Crystal	Space group	System	Functional	Result
orthorhombic Sr3In10Ga2Cu	No. 22	-	ML-r²SCAN	Drude plasma energy ħΩ_p 4.12 eV
ScVO4	C2/c	(110) surface	ML-r²SCAN	ionization potential 7.61 eV